Machine-learning estimates, not calculations

ferroelectric orthorhombic HfO2, Ni_Hf-W_Hf pair
functional: surrogate HSE06
remark: shallow levels aren't counted
+1/0 level, VBM-referenced: 1.3 eV